Estimates for ideal, clean interfaces

Within surrogate r2SCAN+rVV10, KZnF3(110) on GaAs(110) is found to have a work of separation of 0.8 J/m².

Within surrogate r2SCAN+rVV10, Ga(010)/HfGeO4(112) (remark: this method failed a lab check: a work of adhesion's change between two substrates) is found to have a work of separation of 1.4 J/m².

Within surrogate r2SCAN+rVV10, AcH2(111) on PdCoO2(0001) is found to have a work of separation of 4.8 J/m².

Cu(111)/InTaO4(010) was studied in surrogate r2SCAN+rVV10 (remark: this method failed a lab check: a work of adhesion's change between two substrates), where its work of separation equals 1.4 J/m².

Within surrogate r2SCAN+rVV10, cubic La2O3(110) on ilmenite-type CaSnO3(10-14) is found to have a work of separation of 1.4 J/m².

Na(110) on Pt3Ge2(100) was studied in surrogate r2SCAN+rVV10, where its work of separation equals 1.9 J/m².

Within surrogate r2SCAN+rVV10, SrTa2O6(001) on SrTiO3(110) is found to have a work of separation of 2.2 J/m².

Within surrogate r2SCAN+rVV10, P63/mmc Cr2AlC(0001) on I4/mmm In(101) is found to have a work of separation of 3 J/m².

CuAu(101) on KErS2(10-11) was studied in surrogate r2SCAN+rVV10 (remark: this method failed a lab check: work of separation), where its work of separation equals 0.8 J/m².

Xe(111) on BaBr2(001) was studied in surrogate r2SCAN+rVV10, where its work of separation equals 0.1 J/m².

Within surrogate r2SCAN+rVV10, Ti5Se4(100) on Ir2P(111) is found to have a work of separation of 1.7 J/m².

TaMoN(001) on TiSe2(0001) was studied in surrogate r2SCAN+rVV10, where its work of separation equals 1.4 J/m².